1. trigonal NiBi<sub>2</sub>GeO<sub>6</sub> (10-10) (space group #164): ML-r2SCAN+U surface energy γ 0.61 J/m²
2. orthorhombic Y<sub>3</sub>NbN<sub>2</sub> (1 1 1) (space group #38): ML-PBEsol surface energy γ 1.38 J/m²
3. triclinic Na<sub>2</sub>B<sub>4</sub>O<sub>5</sub>(OH)<sub>4</sub>·H<sub>2</sub>O (0 1 1) (space group #2): ML-r²SCAN surface energy γ 0.32 J/m²
4. V2CdC (space group P63/mmc), (0001) surface: ML-r²SCAN surface energy γ 1.54 J/m²
5. Ni3InGa2 (space group P6/mmm), (20-21) surface: ML-r²SCAN surface energy γ 1.50 J/m²
6. CdMg15Te8S8 (space group C2), (110) surface: ML-r²SCAN surface energy γ 0.46 J/m²
7. Mg3Cd5In2Ag2S12 (space group Pc), (010) surface: ML-r²SCAN surface energy γ 0.46 J/m²
8. V2O5 (space group F-43m), (110) surface: ML-r²SCAN surface energy γ 0.33 J/m²
9. Na2CSbS4 (space group P21/m), (10-1) surface: ML-r²SCAN surface energy γ 0.16 J/m²
10. Bi2Cu2O2TeS (space group P4mm), (114) surface: ML-r²SCAN surface energy γ 0.42 J/m²
11. cubic Ga<sub>7</sub>InAs<sub>8</sub> (3 1 1) (space group #216): ML-r²SCAN surface energy γ 0.87 J/m²
12. orthorhombic Ti<sub>3</sub>AsNH (0 1 0) (space group #63): ML-r²SCAN surface energy γ 1.19 J/m²
13. orthorhombic Ta<sub>2</sub>O<sub>5</sub> (3 1 0) (space group #55): ML-r²SCAN surface energy γ 0.85 J/m²
14. tetragonal SrNb<sub>2</sub>O<sub>6</sub> (2 1 0) (space group #83): ML-r²SCAN surface energy γ 0.88 J/m²
15. cubic Cs (1 1 0) (space group #229): ML-r²SCAN surface energy γ 0.06 J/m²
16. hexagonal BaCaP<sub>2</sub> (11-20) (space group #189): ML-r2SCAN+rVV10 surface energy γ 0.78 J/m²